Estimated by a model fitted to DFT

- orthorhombic Ag$_3$PS$_4$(010)/rhombohedral RbTbSe$_2$(0001) interface: surrogate r2SCAN+rVV10 work of separation (WoS) 0.3 J/m^2
- hexagonal Sc$_5$Ge$_3$(0001)/rhombohedral KTbS$_2$(0001) interface: surrogate r2SCAN+rVV10 (remark: this method failed a lab check: work of separation) work of separation (WoS) 1.2 J/m^2
- rhombohedral MgCN$_2$(01$\bar{1}$2)/CaFe2O4-type SrY$_2$O$_4$(001) interface: surrogate r2SCAN+rVV10 work of separation (WoS) 1.1 J/m^2
- cubic HoTl(100)/tetragonal HfH$_2$(101) interface: surrogate r2SCAN+rVV10 work of separation (WoS) 2.1 J/m^2